1. a-(Y₂O₃)₀.₃₂(B₂O₃)₀.₃₂(BaO)₀.₃₆₁: ML-r²SCAN+rVV10 (remark: a learned potential made the glass) Young's modulus 66 GPa
2. amorphous Lu63Ti28Fe9 oxide: ML-r²SCAN+rVV10 (remark: a learned potential made the glass) Young's modulus 119 GPa
3. amorphous Mg62N38 oxide: ML-r²SCAN+rVV10 (remark: a learned potential made the glass) Young's modulus 85 GPa
4. a-(SiO₂)₀.₅₆₁(Y₂O₃)₀.₂₃₇(B₂O₃)₀.₂₀₁: ML-r²SCAN+rVV10 (remark: a learned potential made the glass) Young's modulus 77 GPa